# Predictions of a model fitted to DFT (not simulated directly)

Compound, Symmetry, Theory, Remark, Result
"In0.125Al0.875As0.4375P0.5625/In0.9375Ga0.0625As0.5625P0.4375, pseudomorphic on InP(001)", -, ML-HSE06 with spin–orbit coupling, this method failed a lab check, hole barrier from the first layer into the second layer -0.3 eV
orthorhombic Ba8RhLi3, Cmmm, ML-r²SCAN, -, shear modulus μ 5 GPa
"GaAs1−xSbx (x = 0.9375)/In0.4375Ga0.5625As0.3125Sb0.6875, pseudomorphic on GaSb(001)", -, ML-HSE06 with spin–orbit coupling, this method failed a lab check, electron barrier from the first layer into the second layer -0.3 eV
TiN(100)–1L-MoSi2N4 interface, -, ML-r2SCAN+rVV10 with HSE06 band edges, this method failed a lab check, φBn -0.1 eV